Values estimated by a neural network for possibly hypothetical materials (not simulated directly).

Compound, Symmetry, Case, Functional, Remark, Result
CdBe2Te3, Fdd2, -, ML-r2SCANh, -, electronic permittivity 6.92
"non-crystalline magnesium silicon oxynitride (Si/(Mg+Si) = 0.37, N/(N+O) = 0.11)", -, -, ML-DFT-r2SCAN, a learned potential made the glass, estimated gap with tail states 3.42 eV
PtN₂S₂, #12, silicon replacing nitrogen (Si(N)), ML-DFT-HSE06, further charges may be stable, transition level above valence band (+1/0) 1.92 eV
Cs₃Fe₂NiSb₂O₁₁, #14, "oxygen vacancy (V(O)), defect formation energy minimized over growth conditions", ML-r2SCAN with HSE06 band edges, further charges may be stable, formation energy with Fermi level in mid gap 0.87 eV
amorphous Pd70Ta30 oxide, -, -, ML-r2SCAN+rVV10, a learned potential made the glass, formation energy -1.75 eV/atom
La₁₇Se₂₄, #36, -, ML-r2SCAN+rVV10, without LO-TO splitting, top optical phonon 199 cm⁻¹
ScInO₃, #148, zirconium replacing scandium (Zr(Sc)), ML-DFT-HSE06, further charges may be stable, transition level above valence band (+1/0) 4.81 eV
Cd₂ZnTe₂Se, #36, -, ML-DFT-HSE06, -, estimated band gap 1.77 eV
ZnAl₂O₄(100)/CaCrO₄(100) junction, -, -, ML-r2SCAN+rVV10 with HSE06 band edges, -, valence offset (film less substrate) 0.37 eV
AsO₂F, #9, -, ML-DFT-r2SCAN, -, static permittivity 9.7
In₈Sb₇N, #216, -, ML-r2SCAN+rVV10, -, energy of formation -0.08 eV per atom
K₂LiCrF₆, #166, -, ML-DFT-r2SCAN, -, hole mass 25.2 m_e
"non-crystalline silicon aluminum oxynitride (Al/(Si+Al) = 0.4, N/(N+O) = 0.85)", -, -, ML-r2SCAN+rVV10, a learned potential made the glass, Young's modulus 232 GPa
W, #229, single aluminum impurity atom, ML-DFT-r2SCAN, -, heat of solution from its element 0.02 eV
RhGa–InAs(100) interface, -, -, ML-r2SCAN with HSE06 band edges, this method failed a lab check, electron barrier -0.33 eV
non-crystalline Se₀.₄₅Sb₀.₂₆Ge₀.₁₇Si₀.₁₂, -, -, an ML model of a learned potential, -, density 4.54 g/cm³
Sr2B2S5, P21/c, -, ML-DFT-r2SCAN, -, hole mass 2.08 m_e
KSb₃O₄Cl₂ (1 0 0), #38, -, ML-r2SCAN+rVV10, -, surface energy 0.43 J/m²
palladium in tantalum at 550 K, -, -, ML-DFT-r2SCAN, -, free energy of segregation to grain boundaries -0.54 eV
"junction between BaSnO₃ and AgNbO₃, (001) orientation, at the in-plane lattice constant of KNb₀.₅Sb₀.₅O₃", -, -, an ML model of a dielectric-dependent hybrid with spin–orbit coupling, this method failed a lab check, hole barrier from the first layer into the second -1.29 eV
LaYO3, Cmc21, -, ML-r2SCAN+U, -, bulk modulus 121 GPa
V2RhPd2Pt, Pmc21, -, ML-DFT-HSE06, -, estimated band gap 0.00 eV
TlAgMgZnSe₄ (1 1 0), #112, -, ML-DFT-r2SCAN, -, surface energy 0.38 J/m²
tetragonal GeO₂(110)/TiO₂(101) (I4₁/amd) junction, -, -, ML-r2SCAN+rVV10 with HSE06 band edges, -, valence offset (film less substrate) 0.09 eV